A fitted model's guesses for possibly hypothetical materials (not calculations).

crystal & space group & system & method & remark & result \\
\hline
Mn$_9$NiNpRbS$_{15}$Se$_6$ & P2$_1$/m & - & ML-hybrid DFT (HSE06) & - & predicted band gap 0.05 eV \\
HfO$_2$–Hf$_3$Tl interface & - & - & ML-DFT (r2SCAN) & a learned potential made the glass; this method failed a lab check & effective work function 3.51 eV \\
amorphous molybdenum-nickel-cobalt-boron (37 at.% Mo, 24 at.% Ni, 19 at.% Co and 20 at.% B) & - & - & ML-DFT (r2SCAN) & a learned potential made the glass; the modulus is about 15% above a fully relaxed glass's & Young's modulus 191 GPa \\
CaTeMgZn & P4mm & - & ML-DFT (r2SCAN) & - & shear modulus 22.0 GPa \\
Pb(001)/V-terminated V$_3$Si(001) interface & - & - & ML-r²SCAN+rVV10 & this method failed a lab check & work of separation 2.01 J/m² \\
Ag(110) [Fm$\bar{3}$m]/Ba$_2$In$_2$O$_5$(100) [Ima2] interface & - & - & ML-r²SCAN+rVV10 with HSE06 band edges & this method failed a lab check & electron barrier 1.25 eV \\
MgTe(10$\bar{1}$0) [P6$_3$mc]/LiI(100) [Fm$\bar{3}$m] heterointerface & - & - & ML-r²SCAN+rVV10 with HSE06 band edges & - & valence offset (film less substrate) 0.81 eV \\
β-Ga$_{1.25}$Al$_{0.75}$O$_3$/β-Ga$_{0.5}$Al$_{1.5}$O$_3$ interface, ($\bar{2}$01) orientation, at the in-plane lattice constant of β-Ga$_2$O$_3$ & - & - & an ML model of a dielectric-dependent hybrid+SOC & this method failed a lab check & hole barrier from the first layer into the second 0.25 eV \\
MgNbO$_6$Ta & P$\bar{6}$ & - & ML-DFT (r2SCAN) & - & bulk modulus 146 GPa \\
AgTi2Te4 & Imma & (011) surface & ML-RPBE & - & adsorption energy of H by RPBE 0.45 eV \\
CuGeLiS$_4$Zn & I$\bar{4}$ & interchange of one S atom and one Zn atom, charge: 0 & ML-r²SCAN+rVV10 & - & energy to exchange two nearby atoms 4.78 eV \\
Br$_8$Cu$_2$KMo & P$\bar{1}$ & - & ML-hybrid DFT (HSE06) & - & electronic permittivity 4.29 \\
GaAs0.375Sb0.625/In0.625Al0.1875Ga0.1875As on InP(110) & - & - & ML-HSE06+SOC & this method failed a lab check & hole barrier from the first layer into the second 0.59 eV \\
Sb(0001)/CaTiO$_3$(100) interface & - & - & ML-r²SCAN+rVV10 with HSE06 band edges & - & electron barrier 0.65 eV \\
non-crystalline germanium-arsenic-selenium (24 at.% Ge, 49 at.% As and 27 at.% Se) & - & - & ML-DFT (r2SCAN) & a learned potential made the glass & static dielectric constant 14.8 \\
Pd$_3$Y$_2$Zn$_3$ & Pmmm & - & ML-DFT (r2SCAN) & - & predicted band gap 0.00 eV \\
non-crystalline La$_{22.4}$Al$_{18.1}$Hf$_{2.6}$O$_{38.7}$N$_{18.2}$ & - & - & ML-DFT (r2SCAN) & a learned potential made the glass & static dielectric constant 20.4 \\
Li$_6$S$_5$Sn$_4$ & C2/m & - & ML-r²SCANh & - & energy of formation -1.01 eV/atom \\
AlBN$_2$ & F$\bar{4}$3m & - & ML-DFT (r2SCAN) & - & electronic permittivity 4.74 \\
Ca$_9$Mg$_{10}$PtRuScZn$_{24}$ & P3m1 & - & ML-DFT (r2SCAN) & - & predicted band gap 0.00 eV \\
(0 0 1) BiSbSe$_3$ surface & P2$_1$/m & - & an ML model of the study of adsorption in HSE06 (starting from r²SCAN+rVV10's structures) & - & adsorption energy of CO by HSE06 -0.02 eV \\
(0 0 1) cesium magnesium phosphate surface & Pnma & - & ML-DFT (r2SCAN) & - & ionization energy 5.45 eV \\
LiTl2FeF6 & Fm-3m & - & ML-DFT (r2SCAN) & - & mean electron mass 20.1 m_e \\
C13H15NOS2 & P21 & - & ML-r²SCAN+rVV10 & - & mean electron mass 5.8 m_e \\
(0 1 0) CuRhTe$_4$ surface & P2$_1$/c & - & ML-DFT (r2SCAN) & - & adsorption energy of S by r2SCAN 0.41 eV \\
HgLi$_2$O$_{12}$P$_4$ & P2$_1$/c & Fe$_{\mathrm{Li}}$ & ML-DD-RSH-CAM & further charges may be stable & transition level above valence band (0/-1) 7.18 eV \\
Bi$_2$InO$_6$Sb & P2$_1$/c & - & ML-hybrid DFT (HSE06) & - & energy of formation -1.21 eV/atom \\
AgCuO$_4$Pd & Imma & - & ML-DFT (r2SCAN) & - & energy of formation -0.47 eV/atom \\
(10$\bar{1}$0) Ag$_2$Br surface & P6$_3$/mmc & - & ML-r²SCAN+rVV10 & - & work function 5.02 eV \\
Ba$_2$GaMg & Amm2 & - & ML-DFT (r2SCAN) & - & plasma frequency 2.19 eV \\
tricalcium aluminate & P2$_1$ & - & ML-hybrid DFT (HSE06) & - & predicted band gap 5.48 eV \\
amorphous Ni14Al12Te74 & - & - & ML-r²SCAN with HSE06's shift & a learned potential made the glass; this method failed a lab check & predicted Tauc gap 0.80 eV \\